compound & space group & case & method & remark & result \\
\hline
Au$_3$ScY$_2$N$_6$ & #147 & - & ML-HSE06 & - & formation energy -0.58 eV/atom \\
TaIr on ZnS(110) & - & - & ML-r²SCAN & - & interface energy 1.34 J/m² \\
ordered MoGe$_{1.5}$Si$_{0.5}$ & #99 & (001) surface & ML-RPBE & - & adsorption energy of CO by RPBE -0.87 eV \\
NaSbO$_3$/KNb$_{0.25}$Sb$_{0.75}$O$_3$ (substrate: NaSbO$_3$(001)) & - & - & an ML model of a dielectric-dependent hybrid + spin-orbit coupling & this method failed a lab check & electron barrier from the first layer into the second 0.36 eV \\
R32 Ni3Se2(10-11) on P-3m1 HfSe2(0001) & - & - & ML-r²SCAN+rVV10 & this method failed a lab check & work of separation 0.39 J/m² \\
YbGa$_3$B$_4$O$_{12}$ & #2 & - & ML-r²SCAN & - & estimated band gap 0.80 eV \\
PbSn$_{0.5}$Ti$_{0.5}$O$_3$/SrZrO$_3$ (substrate: PrScO$_3$(001)) & - & - & an ML model of a dielectric-dependent hybrid + spin-orbit coupling & this method failed a lab check & electron barrier from the first layer into the second 1.57 eV \\
RuCuO$_3$F & #2 & at 300 K & ML-r²SCAN & - & isotopically pure lattice thermal conductivity 10.1 W/(m K) \\
glassy 53.8SrO–17Na$_2$O–29.2SiO$_2$ (mol%) & - & - & ML-r²SCAN+rVV10 & a learned potential made the glass & density 3.71 g/cm³ \\
AuLi$_3$S$_2$ & #72 & (121) surface, from the bulk band edges & ML-r²SCAN & - & ionization energy 4.66 eV \\
KCdSb & P4/nmm & interstitial Cd & ML-HSE06 & further charges may be stable & transition level above valence band (+1/0) 0.32 eV \\
Ag (111) (Fm-3m) on an Y$_2$O$_3$ (110) (Ia-3) substrate & - & - & ML-r²SCAN+rVV10 with HSE06 band edges & this method failed a lab check & electron barrier 2.57 eV \\